Estimated by a model fitted to DFT

[estimated r2SCAN+rVV10] Co₂MnAl (100) on top of Ti₄O₅ (001): work of separation = 2.85 J m⁻²
[estimated r2SCAN+rVV10] I4/mcm Nb5Si3(110) on I4/mcm BaTe2(112) (remark: this method failed a lab check: work of separation): work of separation = 2.36 J m⁻²
[estimated r2SCAN+rVV10] BaSnF₆ (01-12) on top of Li₂CN₂ (101): work of separation = 0.54 J m⁻²
[estimated r2SCAN+rVV10] ScPt (111) on top of Hf₃Ge₂ (111): work of separation = 3.5 J m⁻²